Values estimated by a neural network for possibly hypothetical materials.

Calculations on amorphous SiSbTeS (atomic ratio Si:Sb:Te:S = 3:14:66:17) with an ML model of a learned potential yield a density of 5.34 g/cm³.